| crystal | space group | method | spin splitting of the conduction band [meV] |
|---|---|---|---|
| BaSrTiGeO6 | F-43m | ML-r2SCAN with spin–orbit coupling | 0 |
| Ca4La4Ti6ZnCdS24 | P6_3 | ML-r2SCAN with spin–orbit coupling | 0 |
| CsRbZrCl3F3 | P3 | ML-r2SCAN with spin–orbit coupling | 1 |
| LiCeBrF4 | C2/m | ML-r2SCAN with spin–orbit coupling | 0 |
| In3VSe4 | P-43m | ML-r2SCAN with spin–orbit coupling | 0 |
| SrGa2Cl8 | I4_1/acd | ML-r2SCAN with spin–orbit coupling | 0 |
| CuLu2Se3Cl | Cm | ML-r2SCAN with spin–orbit coupling | 0 |
| C2H7BrN4O | P2_1/c | ML-r2SCAN with spin–orbit coupling | 0 |
| Rb2NaF3 | Immm | ML-r2SCAN with spin–orbit coupling | 0 |
| C12H17Br3N2Pd | P-1 | ML-r2SCAN with spin–orbit coupling | 0 |
| LaCuMgAs2 | Pca2_1 | ML-r2SCAN with spin–orbit coupling | 0 |
| Ga8H7CuIN3 | P-1 | ML-r2SCAN with spin–orbit coupling | 0 |
| KMg2Cl5 | Cmcm | ML-r2SCAN with spin–orbit coupling | 0 |
| K2TlAgCl6 | R3 | ML-r2SCAN with spin–orbit coupling | 0 |
| Rb3Tl3HfO8 | R-3m | ML-r2SCAN with spin–orbit coupling | 0 |
| Ba3Ac2ZnGe5O18 | P2_1/m | ML-r2SCAN with spin–orbit coupling | 0 |
| Li2AlCr6Ga2AgO24 | P2_1/c | ML-r2SCAN with spin–orbit coupling | 0 |
| SiAs4Se8 | P-1 | ML-r2SCAN with spin–orbit coupling | 0 |
| Ca2CuCl5 | P-1 | ML-r2SCAN with spin–orbit coupling | 0 |
| CePtBr6 | C2/m | ML-r2SCAN with spin–orbit coupling | 0 |
| RbPbBiBr6 | P312 | ML-r2SCAN with spin–orbit coupling | 74 |
| PaAg2Br8 | C2/m | ML-r2SCAN with spin–orbit coupling | 0 |
| CsNa2AgCl4 | Cmcm | ML-r2SCAN with spin–orbit coupling | 0 |
| K4Ru2SeCl10 | I4/mmm | ML-r2SCAN with spin–orbit coupling | 0 |
| LaSeSF | P21 | ML-r2SCAN with spin–orbit coupling | 0 |
| Lu3PmO6 | Cmc2_1 | ML-r2SCAN with spin–orbit coupling | 0 |
| MgGa2(NH2)8 | Pc | ML-r2SCAN with spin–orbit coupling | 0 |
| NO3I | P2_12_12_1 | ML-r2SCAN with spin–orbit coupling | 31 |
| CaLa2S2F4 | I4/mmm | ML-r2SCAN with spin–orbit coupling | 0 |
| Rb2Na2OI2 | I4/mmm | ML-r2SCAN with spin–orbit coupling | 0 |
| Li4La2Sc2Sb2TeSe10 | C2 | ML-r2SCAN with spin–orbit coupling | 11 |
| Sn2H8N6FeS2 | P21/c | ML-r2SCAN with spin–orbit coupling | 0 |